Surrogate-model predictions

{"formula": "cubic In2O3", "case": "Ti occupying one In site paired with substitutional Ca on the In site at nearest-neighbour distance", "xc": "ML-estimated HSE06", "remark": "shallow levels aren't counted", "transition level for +2/+1 relative to the VBM [eV]": 0.1}
{"formula": "β-Si3N4", "case": "Re substituting for Si with Y substituting for Si as its nearest neighbour", "xc": "ML-predicted HSE06", "remark": "shallow levels aren't counted", "transition level above valence band (+2/+1) [eV]": 0.03}
{"formula": "zincite (ZnO)", "case": "complex of a Zn vacancy and an extra, interstitial Ni atom", "xc": "ML-HSE06", "remark": "shallow levels aren't counted", "transition level above valence band (0/-1) [eV]": 1.85}
{"formula": "4H-SiC", "sg": "P63mc", "case": "Cl_C-Fe_i complex", "xc": "estimated HSE06", "remark": "shallow levels aren't counted", "+4/+3 charge-state transition energy above the VBM [eV]": 0.19}
{"formula": "α-quartz SiO2", "case": "nearest-neighbour pair of Li at an interstitial site and substitutional Nb on the Si site", "xc": "estimated HSE06", "remark": "shallow levels aren't counted", "0/-1 charge-state transition energy above the VBM [eV]": 7.28}
{"formula": "theta-Al2O3", "case": "single C atom replacing O in the first coordination shell of a single C interstitial", "xc": "ML-HSE06", "remark": "shallow levels aren't counted", "transition level for 0/-1 relative to the VBM [eV]": 4.77}
{"formula": "zinc-blende ZnSe", "case": "Al_Zn-Ga_Zn pair", "xc": "ML-estimated HSE06", "remark": "shallow levels aren't counted", "+2/0 ionization level above the VBM [eV]": 2.05}
{"formula": "HfZrO4", "sg": "Pc", "case": "substitutional S on the O site directly beside Ge substituting for Hf, an ordered alloy", "xc": "ML-predicted HSE06", "remark": "shallow levels aren't counted", "energy of the +4/+2 transition above the valence band top [eV]": 1.81}
{"formula": "C", "sg": "Fd-3m", "case": "pair made of a vanadium interstitial and a Cu interstitial", "xc": "ML-HSE", "remark": "shallow levels aren't counted", "transition level above valence band (+2/+1) [eV]": 1.58}
{"formula": "orthorhombic Si2N2O", "case": "O on N's site next to Ti on Si's site", "xc": "surrogate HSE06", "remark": "shallow levels aren't counted", "(+1/0) level measured from the valence band maximum [eV]": 3.01}
{"formula": "hexagonal La2O3", "sg": "P-3m1", "case": "Hf in place of one La atom beside Hf replacing a La atom", "xc": "ML-HSE06", "remark": "shallow levels aren't counted", "ε(-1/-2) − E_V [eV]": 4.98}
{"formula": "monoclinic HfO2", "sg": "P21/c", "case": "complex of an interstitial H atom and B occupying one Hf site at nearest-neighbour separation", "xc": "ML-predicted HSE06", "remark": "shallow levels aren't counted", "(-2/-3) level measured from the valence band maximum [eV]": 5.67}
{"formula": "diamond cubic Si", "sg": "Fd-3m", "case": "Cu on Si's site next to interstitial Cl", "xc": "ML-estimated HSE06", "remark": "shallow levels aren't counted", "transition level above valence band (+1/0) [eV]": 0.15}
{"formula": "hexagonal BN", "case": "Re substituting for B directly beside a single Cu atom replacing B", "xc": "estimated HSE06", "remark": "shallow levels aren't counted", "0/-1 level, VBM-referenced [eV]": 3.61}
{"formula": "fluorite CaF2", "case": "N on F's site next to interstitial C", "xc": "ML-estimated HSE06", "remark": "shallow levels aren't counted", "transition level above valence band (+1/0) [eV]": 4.22}
{"formula": "molybdenite (MoS2)", "sg": "P63/mmc", "case": "1NN complex of Ti substituting for Mo with Ta at a site normally held by Mo", "xc": "ML-estimated HSE06", "remark": "shallow levels aren't counted", "-2/-3 ionization level above the VBM [eV]": 1.14}